Estimated by a model fitted to DFT

- HfSiO4 (space group I41/amd), substitutional C on the O site directly beside La substituting for Hf: ML-predicted HSE06 (remark: shallow levels aren't counted) transition level above valence band (+5/+3) 2.1 eV
- B1 MgO, nearest-neighbor pair of an O vacancy and Hf in place of one Mg atom: ML-predicted HSE06 (remark: shallow levels aren't counted) location of ε(+2/+1) above the valence band edge 4.83 eV
- wurtzite GaN (space group P63mc), Na_Ga substitutional defect directly beside a single C atom replacing Ga: ML-estimated HSE06 binding energy of the pair in charge state 0 1.86 eV
- Hf0.5Zr0.5O2 in hafnia's polar orthorhombic form, with Hf and Zr in alternate (001) planes, P_O-Si_Zr complex: ML-estimated HSE06 binding energy (positive if they attract) (Fermi level at the conduction band's bottom) 0.3 eV
- InGaZnO4 (space group P2/m), complex of Re in place of one Zn atom and a Zn atom occupying a Ga site, an ordered alloy: ML-predicted HSE06 reaction energy gain for Re_Zn(+1) + Zn_Ga(-1) → Re_Zn–Zn_Ga(0) 0.46 eV
- β-Ga2O3, C at a site normally held by O and substitutional Na on the Ga site side by side: ML-estimated HSE06 defect-pair binding energy for C_O(+4) + Na_Ga(0) → C_O–Na_Ga(+4) 5.76 eV
- germanium, 1NN complex of the Te-on-Ge substitution with one Ag atom in place of a host Ge atom: ML-predicted HSE06 reaction energy gain for Ag_Ge(-2) + Te_Ge(+2) → Ag_Ge–Te_Ge(0) 1.6 eV
- Si2N2O (space group Cmc21), Zr occupying one Si site paired with substitutional Cu on the Si site at nearest-neighbour distance: surrogate HSE06 pair binding energy for a Fermi level at the conduction band's bottom -1.16 eV
- ferroelectric orthorhombic HfO2, first-neighbour pair formed by an interstitial Be atom and Y on the Hf sublattice: ML-estimated HSE06 binding energy (positive if they attract) (between neutral defects) 3.44 eV
- CaF2 (space group Fm-3m), nearest-neighbour configuration of Sn at a site normally held by Ca and a single Cl atom replacing F: estimated HSE06 equilibrium binding energy at mid-gap 1.04 eV
- α-Al2O3, Na_Al substitution beside boron in place of one aluminum atom: estimated HSE06 association energy for B_Al(+1) + Na_Al(+1) → B_Al–Na_Al(+2) 0.95 eV
- hexagonal La2O3, Co_i defect directly beside Ti on the La sublattice: ML-estimated HSE06 reaction energy gain for Ti_La(+1) + Co_i(+2) → Ti_La–Co_i(+3) 0.3 eV
- zircon (ZrSiO4), substitutional Al on the Zr site as a nearest neighbour of As at a site normally held by O: surrogate HSE06 (remark: shallow levels aren't counted) -1/-2 transition level relative to the CBM (downward) 2.81 eV
- zinc-blende ZnSe (space group F-43m), La at a site normally held by Zn as a nearest neighbour of Cl at a site normally held by Se: surrogate HSE06 fixed-charge binding energy (q = +2) -0.22 eV
- 2H-WSe2, Cl substituting for Se and substitutional Ti on the W site side by side: ML-estimated HSE06 pair binding energy at total charge -1 1.4 eV
- rutile TiO2 (space group P42/mnm), interstitial Co next to a N interstitial: ML-HSE06 binding energy (positive if they attract) (Co_i(+3) + N_i(+3) → Co_i–N_i(+6)) -0.09 eV